Rough figures, taken from calculations and perturbed at random.

Our approximate DFT-r2SCAN estimate of the 3D migration barrier for Be migration by the vacancy mechanism in ZnTe (F-43m, zinc-blende, on Zn's site, paired with a vacancy of Zn, charge -2) is about 1.26 eV.
Next is interstitial aluminum (Al_i) diffusion in ZnSe (q = +3) (remark: In r2SCAN a form with the displaced host atom further from the guest, or the host further rearranged, lies up to 0.2 eV below the lowest compact form), where approximate DFT-HSE06 puts the 3D migration barrier at about 1.4 eV.
The value we adopt for the approximate DFT-HSE06 migration barrier in the (1 0 0) plane of Sr migration by the vacancy mechanism in HfO2 (P21/c, monoclinic, on Hf's site, paired with a vacancy of Hf, charge -6) (remark: The guest and the vacancy have formal charges of one sign, so they may repel, and be kept together only by the definition) is about 2.92 eV.
Next is vacancy-mediated gallium diffusion on the indium sublattice in InP (q = -3), where approximate DFT-HSE06 puts the 3D migration barrier at 1.75 eV.
The approximate DFT-r2SCAN data give the 3D migration barrier for interstitial tantalum (Ta_i) diffusion in α-quartz GeO2 (q = +5) (remark: r2SCAN's barrier changed by +0.38 eV from the smaller supercell to the larger, so it may not be converged in the cell's size) as 1.9 eV.
For the 3D migration barrier of vacancy-mediated magnesium diffusion on the gallium sublattice in GaAs (q = -4) (remark: The guest and the vacancy have formal charges of one sign, so they may repel, and be kept together only by the definition; In r2SCAN a form with the empty site further from the guest, or the host further rearranged, lies up to 0.2 eV below the lowest compact form; The r2SCAN search in 216 sites also met a path whose top is at only about 1.8 eV), approximate DFT-HSE06 yields 2.23 eV.
In the approximate DFT-r2SCAN description of interstitial boron (B_i) diffusion in orthorhombic YF3 (q = +3), the migration energy (E_m) parallel to [0 1 0] is 0.87 eV.
Within the approximate DFT-HSE06 approximation, the 3D migration barrier for interstitial bromine (Br_i) diffusion in corundum Al2O3 (q = +1) takes the value about 1.15 eV.
The approximate DFT-HSE06 migration energy (E_m) parallel to [0 0 1] for vacancy-mediated tantalum diffusion on the tin sublattice in rutile SnO2 (q = -3) is 4.0 eV.
In this work, the 3D migration barrier for vacancy-mediated phosphorus diffusion on the arsenic sublattice in zincblende BAs (q = +1) (remark: r2SCAN's barrier changed by +0.53 eV from the smaller supercell to the larger, so it may not be converged in the cell's size; The final single points moved r2SCAN's barrier by -0.16 eV, so it depends on the k-points, or on which electronic state a run finds; In r2SCAN the search met a form with two or more host atoms on other elements' sites, 4.3 eV under the path's top; In r2SCAN a state with 2 unpaired electrons is lower at the lowest form or the saddle, and no path was calculated in it) at the approximate DFT-r2SCAN level is 5.82 eV.
[approximate DFT-HSE06] The migration energy (E_m) parallel to [0 1 0] for interstitial lithium (Li_i) diffusion in ordered crystalline InGaZnO4 (q = +1) is about 0.10 eV.
If you need the 3D migration barrier for Hf migration by the interstitial mechanism in AlAs (F-43m, zinc-blende, charge +1, unpaired electrons: 3) (remark: If the spin changes on the way, to 1 unpaired electrons, the barrier in r2SCAN could be as low as 1.39 eV), approximate DFT-r2SCAN gives 1.98 eV.
The approximate DFT-r2SCAN value of the migration energy (E_m) parallel to [0 1 0] for interstitial phosphorus (P_i) diffusion in β-Ga2O3 (q = +5) (remark: In r2SCAN a form with the displaced host atom further from the guest, or the host further rearranged, lies up to 0.2 eV below the lowest compact form) is 2.8 eV.
In the case of Fe migration by the interstitial mechanism in In2O3 (Ia-3, bixbyite, charge +3, unpaired electrons: 5), the 3D migration barrier from approximate DFT-HSE06 is 1.16 eV.
The approximate DFT-HSE06 migration energy (E_m) parallel to [0 0 1] for interstitial helium (He_i) diffusion in ZnO (q = 0) is about 0.90 eV.
In the case of interstitial nickel (Ni_i) diffusion in wurtzite BeO (q = +2, unpaired electrons: 2), the migration barrier in the (0 0 1) plane from approximate DFT-HSE06 is 1.9 eV.
